Q: What does ML-r2SCAN+rVV10 give for monoclinic BiAl2Li7K2Sb4 in P2_1/m, monoclinic?
A: The E_f is -0.61 eV/atom.

Q: What does ML-DFT (r2SCAN) give for a neutral N monovacancy in tetragonal HfZn4N4 in P4/nbm, tetragonal (N-rich)?
A: The formation enthalpy is 1.56 eV.

Task: estimate the ML-hybrid DFT (HSE06) result for triclinic C13H12N4O2 in P-1, triclinic.
Answer: predicted E_gap 3.24 eV

Q: What does ML-r2SCAN with HSE06 band edges give for Ho substituting for Sc in monoclinic Ga3ScN4 in Cm, monoclinic (remark: further charges may be stable; 4f levels left out)?
A: The trap level Et − Ev (+/0) is 0.22 eV.

Task: estimate the ML-r2SCAN+rVV10 result for amorphous Al40Si33Zr14Hf13 oxynitride with 9% N (remark: a learned potential made the glass).
Answer: ρ 4.19 g/cm^3

Q: What does an ML model of a learned potential give for amorphous Si83Ti17 oxynitride with 18% N?
A: The ρ is 2.54 g/cm^3.

Task: estimate the ML-hybrid DFT (HSE06) result for amorphous Se23Ge12Si15Te50 (remark: a learned potential made the glass).
Answer: predicted electronic band gap ignoring tail states 1.64 eV

Q: What does ML-r2SCAN+U+rVV10 give for monoclinic Ti2NaIO8 in P2_1/m, monoclinic?
A: The E_f is -2.05 eV/atom.

Task: estimate the ML-hybrid DFT (HSE06) result for monoclinic Ba2PO4Br in P2_1/c, monoclinic.
Answer: ε_inf 2.86

Task: estimate the ML-r2SCAN+rVV10 with HSE06 band edges result for the rhombohedral Ba2NF (10-14)/tetragonal BaHfN2 (001) heterojunction.
Answer: barrier height for holes going from the film to the substrate 0.08 eV

Q: What does ML-r2SCAN+rVV10 with HSE06 band edges give for a marcasite-type NiSb2 (110)/hexagonal InN (11-20) stack (remark: this method failed a lab check)?
A: The Schottky barrier Φn is -0.72 eV.

Q: What does ML-DFT (r2SCAN) give for the (110) surface of SrRhAl4Si2 in P4/mmm?
A: The WF is 3.91 eV.